compound	symmetry	functional	result
Na2Y2B2TeO10	No. 148	ML-DFT-r2SCAN	electronic permittivity 3.12
Li4Mg3PaSe7	No. 136	ML-DFT-HSE06	electronic permittivity 4.93
BaY2PdO5	P4/mbm	ML-DFT-r2SCAN	electronic permittivity by r2SCAN 5.06
K3As2V3O12	C2/c	ML-DFT-r2SCAN	electronic permittivity by r2SCAN 3.16
NdYSc2O6	No. 146	ML-DFT-r2SCAN	electronic permittivity by r2SCAN 4.28
trifluorosulfonium tetrafluoroborate	No. 62	ML-DFT-HSE06	electronic permittivity 1.92
CuLa2ReO6	No. 14	ML-DFT-HSE06	electronic permittivity 5.74
RbGdTe2O8	No. 15	ML-DFT-HSE06	electronic permittivity 3.36
AgZnGeTe3	No. 14	ML-DFT-r2SCAN	electronic permittivity by r2SCAN 9.8
GaTl2P3	No. 9	ML-HSE06, on the structure from r²SCANh	electronic permittivity in HSE06 13.1
YAlN2	No. 122	ML-DFT-r2SCAN	electronic permittivity 5.58
zircon-type lanthanum phosphate	-	ML-DFT-r2SCAN	electronic permittivity 3.14
Ra15SnS16	No. 229	ML-DFT-r2SCAN	electronic permittivity by r2SCAN 4.73
C17H13ClN2O	No. 2	ML-DFT-HSE06	electronic permittivity 3.08
Mg8FeAl15O32	No. 166	ML-r²SCAN and HSE06	electronic permittivity 2.93
LaGa7N8	No. 156	ML-DFT-r2SCAN	electronic permittivity 6.08